formula  symmetry  functional  zero-point energy (ZPE) [meV per atom]
CrSnSe4  C2/m  ML-r²SCAN+rVV10  28.0